Sr2IrTaO6 (space group P21/c), (010) surface / ML-DFT (r2SCAN) / surface energy per unit area 1.65 J/m²
Eu₂Co(PuO₄)₂(TeO₃)₂ (space group P1̄, triclinic), (010) slab / ML-DFT (r2SCAN) / work function Φ 5.57 eV
Pd(001) on WO3(−101) (monoclinic tungsten trioxide structure) / ML-r2SCAN+rVV10 with HSE06 band edges / n-SBH 0.10 eV
S-Ge-Te glass (26 at.% Ge and 9 at.% Te, balance S) / ML-DFT (r2SCAN) (remark: a learned potential made the glass) / static dielectric constant 6.75